Approximate values: calculated results with some random noise added.

For the (-1/-2) level relative to the valence band maximum of a pair made of Al-site C and Al-site La in α-Al2O3 (No. 167), approximate r²SCAN yields about 4.8 eV.
In the approximate HSE06 description of a pair made of Hf-site Ga and Hf-site W in ordered Hf0.5Zr0.5O2 (No. 7, an ordered alloy) (remark: some electrons of Ga_Hf–W_Hf(-7) may be the host's own; Ga_Hf–W_Hf(-7) may not be converged; the host may rearrange around Ga_Hf–W_Hf(-7); some electrons of Ga_Hf(-3) may be the host's own; the host may rearrange around Ga_Hf(-3); some electrons of W_Hf(-6) may be the host's own; W_Hf(-6) may not be converged; the host may rearrange around W_Hf(-6); a level of Ga_Hf–W_Hf may be missing), the binding energy E_b for E_F at the CBM (isolated defects minus complex) is -0.3 eV.
This section concerns Sr on La's site next to interstitial H in hexagonal La2O3 (P-3m1), whose metastable (-1/-2) level's depth below the conduction band minimum in approximate HSE06 is 3.8 eV.
Question: For interstitial La diffusion in zircon-type HfSiO4 (3+ charge state), what is the E_m along [0 0 1] in approximate r²SCAN? Answer: 2.0 eV.
This section concerns a pair made of Si-site B and antisite N on the O sublattice in sinoite (Si2N2O), whose binding energy E_b for B_Si^{-1} + N_O^{0} ⇌ (B_Si–N_O)^{-1} (isolated defects minus complex) in approximate r²SCAN is 0.1 eV.
We report the approximate r2SCAN with HSE06 band edges barrier height Φ_Bp for Gd3Si5 on Si(001), with segregated Y (remark: this method failed its lab check; 4f levels left out) as about 1.2 eV.
For the work of adhesion W_ad for rigid separation of a PtTl/a-HfO2 stack (remark: a learned potential made the glass), approximate r²SCAN yields 0.65 J m⁻².
Evaluating the W_sep for the stannite Cu2CdGeTe4(001)/cubic silicon(100) interface with approximate r2SCAN+rVV10 gives about 1.26 J m⁻².
For a system consisting of a pair made of Si-site Al and the H interstitial in hafnon (HfSiO4), the approximate PBE0 binding energy E_b for Al_Si^{-1} + H_i^{+1} ⇌ (Al_Si–H_i)^{0} (isolated defects minus complex) is about 0.5 eV.
For a pair made of Si-site Al and C-site F in 4H-SiC, approximate r²SCAN gives the metastable (+1/0) level relative to the valence band maximum as about 1.13 eV.
Approximate r2SCAN+rVV10 puts the W_sep for Pt(111) on BN(110) (zinc blende structure) (remark: this method failed its lab check) at about 2.05 J m⁻².
Turning to tetragonal Ca4As2O(001) on tetragonal strontium disulfide (001), the approximate r2SCAN+rVV10 with HSE06 band edges hole barrier from Ca4As2O into SrS2 amounts to about 1.85 eV.
Q: What is the approximate r2SCAN+rVV10 with HSE06 band edges electron barrier from Se into RuSb2 for orthorhombic ruthenium diantimonide (110) on trigonal selenium(10-10)? A: -0.33 eV.
Note on sample 1 of Si0.5Ge0.5 contacted by amorphous Ti0.62(Si,Ge)0.38 with the Si atom at site 1 of plane 3 (adjacent to 2 Ge and 2 Si) replaced by C: change in electron barrier height (ΔΦ_B,n) with approximate HSE06 + SOC is -0.18 eV.
Method: approximate HSE06; property: binding energy E_b for neutral defects (isolated defects minus complex); structure: a pair made of O-site F and O-site F in theta-Al2O3; value: about 1.8 eV.
